Estimates from a network trained on simulations for real and hypothetical materials (not first-principles results).

Formula & Space group & Functional & Hole mass [m_e] \\
\hline
C13H13RbCuN2O2 & P-1, No. 2 & ML-r2SCAN+rVV10 & 17.5 \\